Estimates from a network trained on simulations for known or invented materials (not first-principles results):

When triclinic yttrium platinum telluride Y$_{2}$PtTe$_{2}$ (No. 2) is calculated with ML-r²SCAN, the predicted VBM–CBM gap is 0.11 eV.
We ran ML-r²SCAN on Ba6Fe6Co3H19 (Cmmm) and found that its predicted VBM–CBM gap is 0.00 eV.